Estimates for ideal, clean interfaces

| formula | method | remark | work of separation [J/m²] |
|---|---|---|---|
| rhombohedral Ca<sub>2</sub>AsI(10-14) covered by cubic ZrRh<sub>3</sub>(100) | ML-predicted r2SCAN+rVV10 | this method failed a lab check: work of separation | 1.91 |
| hexagonal ZnO(11-20) covered by tetragonal In(110) | ML-predicted r2SCAN+rVV10 | this method failed a lab check: work of separation | 1.09 |
| hexagonal Mg<sub>3</sub>BN<sub>3</sub>(10-10) covered by orthorhombic Zr<sub>2</sub>Se(100) | ML-predicted r2SCAN+rVV10 | this method failed a lab check: work of separation | 1.85 |
| cubic NbRh<sub>3</sub>(110) covered by tetragonal MnPt(001) | ML-predicted r2SCAN+rVV10 | - | 4.83 |
| tetragonal BaTe<sub>3</sub>(001) covered by tetragonal W<sub>2</sub>B(211) | ML-predicted r2SCAN+rVV10 | this method failed a lab check: work of separation | 2.24 |
| film of NbIr3 (111) [Pm-3m] on LaCrO3 (110) [Pnma] | ML-predicted r2SCAN+rVV10 | this method failed a lab check: work of separation | 2.1 |
| tetragonal AgAlTe<sub>2</sub>(101) covered by tetragonal Zr<sub>2</sub>Si(001) | ML-predicted r2SCAN+rVV10 | this method failed a lab check: work of separation | 2.16 |
| monoclinic Ca<sub>3</sub>WO<sub>6</sub>(10-1) covered by tetragonal Zr<sub>3</sub>Te(110) | ML-predicted r2SCAN+rVV10 | this method failed a lab check: work of separation | 2.53 |